Estimates, from a fitted model

Columns: ML-estimated surface electron affinity [eV]; ML-estimated coefficient of thermal conductivity [W/(m K)]; ML-estimated enthalpy of formation ΔH_f [eV/atom]; ML-estimated characteristic Debye temperature [K]; ML-estimated Young modulus [GPa]
Sr3PN = 1.01 2.1 -1.0 330 95
Ag$_5$HfN$_3$ = 3.72 1.4 -0.05 230 91
BaCu$_{1.88}$Ag$_{0.12}$GeSe$_4$ = 3.75 0.69 -0.8 230 57
AsBa$_4$HfN$_3$ = 1.37 1.2 -1.1 200 59